Surrogate-model predictions for real and hypothetical materials (not first-principles results).

With ML-r2SCAN, we obtain for a neutral Fe vacancy defect in cubic Fe-Ni-Al compound FeNiAl2 (No. 225) (Fe-rich conditions) a defect formation enthalpy ΔH_f of 0.33 eV.
Calculations on a neutral O vacancy defect in alpha-disodium molybdate (O-rich conditions) with ML-r2SCAN yield a defect formation enthalpy ΔH_f of 5.28 eV.